# Learned estimates of DFT results (not simulated directly)

According to ML-r²SCAN, KZr2N3 (space group #164) (calculated at 300 K) has a 90% quantile of the κL-weighted phonon frequency distribution of 270 cm^-1. According to ML-r²SCAN, BeCN2 (space group P63/mmc) (at 300 K) has a 90% quantile of the κL-weighted phonon frequency distribution of 355 cm^-1. According to ML-r2SCAN+U, Sr5Ca3Mn2Ni3F30 (space group #163) (calculated at 300 K) has a 90% quantile of the κL-weighted phonon frequency distribution of 156 cm^-1. At the ML-r²SCAN level, AgBiTeS (space group #24) (calculated at 300 K) shows a 90% quantile of the κL-weighted phonon frequency distribution of 93 cm^-1.